About these data: all values are estimated by a machine-learned model of the named method and are neither calculated nor measured. Some random noise has been added.

For the Re(0001)/YVO<sub>4</sub>(100) (zircon type) stack with C at an areal density of 4.5 nm^-2 between the layers (remark: not checked against measurements), the relaxed separation energy per unit area at the surrogate DFT-r2SCAN level of theory is 0.7 J m⁻².
For reference, the surrogate DFT-r2SCAN relaxed interfacial work of separation for the TiAl(101)-on-TaB(111) (CrB type) interface carrying O at 0.71 monolayer coverage (remark: not checked against measurements) is 1.3 J m⁻².
Within surrogate DFT-r2SCAN, the interfacial work of separation (both surfaces relaxed, impurity retained by the one that binds it more strongly) for the W(110)/SrO-terminated SrTiO<sub>3</sub>(001) (cubic perovskite type) boundary decorated with Mn impurities at 1.2e15 cm⁻² (remark: not checked against measurements) comes to about 1.4 J m⁻².
With the surrogate DFT-r2SCAN functional, the relaxed film-substrate work of separation for Ir(111) on ZnO(10-10) (wurtzite type) with S at a dose of 9.0e14 cm^-2 between them (remark: not checked against measurements) works out to 0.34 J m⁻².
